A fitted model's guesses for possibly hypothetical materials:

At the ML-r2SCAN+rVV10 with HSE06 band edges level, RuTe2(111) [Pa-3] covered by AlAs(110) [F-43m] shows a valence offset (film less substrate) of 0.07 eV.